Crystal; Space group; Functional; Intraband plasma frequency [eV]
Ti4Mo3; Cmcm; ML-r²SCAN; 3.6